- Ni₂SbTe₃ in C2/m: ML-r2SCAN E_f -0.2 eV atom⁻¹